- film of CuAu(101) on LaPO4(010) (monazite structure): ML-r2SCAN+rVV10 (remark: this method failed a lab check) interface separation energy 0.6 J m-2